ML estimates (not calculations)

ML-DFT (r2SCAN) run on orthorhombic La2PdSi3 (space group Fmmm) finished: incompressibility = 97 GPa
ML-DFT (r2SCAN) run on tetragonal MgV3FeRu2 (space group P4/mmm) finished: plasma frequency = 2.89 eV
ML-HSE06 with spin–orbit coupling run on HgxMg1−xS (x = 0.5625)/CdxMg1−xS (x = 0.0625) heterostructure (substrate: GaAs(110)) (remark: this method failed a lab check) finished: conduction band offset ΔE_c (positive if lower in Hg0.5625Mg0.4375S) = 1.46 eV
ML-r²SCAN+rVV10 with HSE06 band edges run on P21/c As2Se3(010) on I-42d CdSnAs2(110) finished: valence band offset ΔE_v (positive if lower in CdSnAs2) = -0.74 eV
ML-DFT (r2SCAN) run on cubic PbSe2(110) surface (space group Fd-3m) finished: surface energy σ = 0.21 J m⁻²
ML-r²SCAN+rVV10 run on cubic Cu3VTe4(100) surface (space group P-43m) finished: surface energy σ = 0.55 J m⁻²
ML-r²SCAN+rVV10 with HSE06 band edges run on cubic Nb3Ge(110)/orthorhombic Ba3GeO(010) contact (remark: this method failed a lab check) finished: Φ_Bn = 0.51 eV
ML-hybrid DFT (HSE06) run on monoclinic Cs2MgSnS4 (space group C2/c) finished: formation energy from the elements = -1.17 eV per atom
ML-hybrid DFT (HSE06) run on monoclinic HgBiO4(110) surface (space group C2/c), from the bulk band edges finished: ionization energy = 7.42 eV
ML-r²SCAN with HSE06's shift run on amorphous Si72B28 oxynitride with 55% N (remark: a learned potential made the glass; this method failed a lab check) finished: predicted E_Tauc = 4.94 eV
ML-DFT (r2SCAN) run on solid solution of cadmium in gold at a temperature of 600 K finished: ΔG_seg at grain boundaries = -0.23 eV
ML-DFT (r2SCAN) run on cubic Nb3Au3Zr(210) surface (space group Fd-3m) finished: surface energy σ = 1.93 J m⁻²